Output of a DFT surrogate for possibly hypothetical materials

Cs4Rb4La6YScS16 (No. 166); ML-r2SCAN+rVV10; me* along c 1.00 mₑ
Rb4LaCe3Se8 (No. 166); ML-r2SCAN+rVV10; me* along c 20.9 mₑ
In6WO12 (No. 148); ML-DFT (r2SCAN); me* along c 0.272 mₑ
VTeNbO8 (No. 156); ML-r2SCAN+rVV10; me* along c 4.1 mₑ
Zn3Y2Sn3S12 (Pmc21); ML-DFT (r2SCAN); me* along c 0.31 mₑ
ordered Rb0.5Na0.5GaBr4 (No. 122); ML-r2SCAN+rVV10; me* along c 0.52 mₑ
AgCoIrCl6 (No. 163); ML-r2SCAN+U; me* along c 10.2 mₑ
K12Mn4Tl2Cl3F19 (No. 2); ML-r2SCAN+U; me* along c 1.08 mₑ
Fr3Lu2I9 (P63/mmc); ML-r2SCAN+rVV10; me* along c 1.45 mₑ
KC3O3N3H3Cl (No. 160); ML-r2SCAN+rVV10; me* along c 4.9 mₑ
CdPbS3 (No. 63); ML-DFT (r2SCAN); me* along c 0.33 mₑ
KHgHfF7 (No. 63); ML-DFT (r2SCAN); me* along c 0.79 mₑ
YGe3N5 (No. 14); ML-DFT (r2SCAN); me* along c 0.32 mₑ
HfZr2Pd4Sb4 (No. 121); ML-DFT (r2SCAN); me* along c 0.64 mₑ
Ca6N3Cl2Br (No. 164); ML-DFT (r2SCAN); me* along c 0.93 mₑ
HgHfTeO6 (No. 163); ML-r2SCAN+U; me* along c 0.44 mₑ
Ag6Mo4O13F4 (No. 62); ML-DFT (r2SCAN); me* along c 4.3 mₑ
PrMg2VCu2O8 (No. 2); ML-r2SCAN+U; me* along c 6.5 mₑ
NdBi2O4I (P4/mmm); ML-DFT (r2SCAN); me* along c 0.53 mₑ
NaAg(NO2)2 (No. 43); ML-DFT (r2SCAN); me* along c 7.5 mₑ
Ba2BeGeP2O (Cmcm); ML-DFT (r2SCAN); me* along c 0.81 mₑ
Na2AgVTe4 (No. 112); ML-r2SCAN+rVV10; me* along c 2.62 mₑ
Na2SiSeS2 (No. 146); ML-DFT (r2SCAN); me* along c 0.90 mₑ
CaCu2GeSe4 (No. 23); ML-DFT (r2SCAN); me* along c 0.48 mₑ